Estimates, from a fitted model

tetragonal UIrAs2 (#129) datasheet
ML-estimated volume per atom (typ.): 18.41 Å³ per atom